A fitted model's guesses for known or invented materials:

ML-r²SCAN+rVV10 run on Tl4Cd2Sn3Hg3S12 in I-42m finished: formation enthalpy = -0.47 eV atom⁻¹
ML-r2SCAN meta-GGA run on La₃Pd₆Ga₂ in #229 finished: formation enthalpy = -0.84 eV atom⁻¹
ML-r2SCAN meta-GGA run on ScCdSi₂ in #63 finished: formation enthalpy = -0.28 eV atom⁻¹
ML-r2SCAN meta-GGA run on Mg₃Cu₈Pd₄Pt₃ in #216 finished: formation enthalpy = -0.31 eV atom⁻¹
ML-r2SCAN meta-GGA run on Ni₄MoIrRh₂ in #44 finished: formation enthalpy = -0.06 eV atom⁻¹
ML-r2SCAN meta-GGA run on LaMgRh₂ in #123 finished: formation enthalpy = -0.54 eV atom⁻¹
ML-DFT (PBEsol) run on Hf₂Zr₃N₄ in #164 finished: formation enthalpy = -1.73 eV atom⁻¹
ML-r2SCAN meta-GGA run on FeFGe in #12 finished: formation enthalpy = -0.85 eV atom⁻¹
ML-r2SCAN meta-GGA run on Ca3Mg6Si5 in P63/m finished: formation enthalpy = -0.34 eV atom⁻¹
ML-r2SCAN meta-GGA run on Hf₃TaAl₈ in #160 finished: formation enthalpy = -0.43 eV atom⁻¹
ML-r²SCAN+U run on Mn₂ScSbO₆ in #63 finished: formation enthalpy = -2.34 eV atom⁻¹
ML-r2SCAN meta-GGA run on ordered ZnSn₀.₅Ge₀.₅P₂ in #82 finished: formation enthalpy = -0.26 eV atom⁻¹
ML-r²SCAN+rVV10 run on KNaRuOsO₆ in #186 finished: formation enthalpy = -1.46 eV atom⁻¹
ML-r²SCAN+rVV10 run on Bi₂RhO₇ in #42 finished: formation enthalpy = -0.81 eV atom⁻¹
ML-r2SCAN meta-GGA run on AlRh5In4 in C2/m finished: formation enthalpy = -0.59 eV atom⁻¹
ML-r²SCAN+U run on AlBiO₂(OH)₂ in #157 finished: formation enthalpy = -1.87 eV atom⁻¹
ML-r²SCAN+rVV10 run on K₃Tm₁₁Te₁₈ in #12 finished: formation enthalpy = -1.60 eV atom⁻¹
ML-r²SCAN+rVV10 run on LiPdPb₄ in #140 finished: formation enthalpy = -0.21 eV atom⁻¹
ML-r²SCAN+U run on Sr₃MnPu₂O₉ in #164 finished: formation enthalpy = -3.08 eV atom⁻¹
ML-r2SCAN meta-GGA run on MoAlGe2 in P42nm finished: formation enthalpy = -0.09 eV atom⁻¹
ML-r2SCAN meta-GGA run on YLaPt in #189 finished: formation enthalpy = -0.94 eV atom⁻¹
ML-r²SCAN+rVV10 run on calcium metaborate(I) finished: formation enthalpy = -2.96 eV atom⁻¹
ML-r²SCAN+D4 run on ordered Sc₁₁Si₃Sn₁.₅Ge₀.₅Se₆ in #6 finished: formation enthalpy = -1.39 eV atom⁻¹
ML-r2SCAN meta-GGA run on Mg₃La₃N₅ in #2 finished: formation enthalpy = -1.20 eV atom⁻¹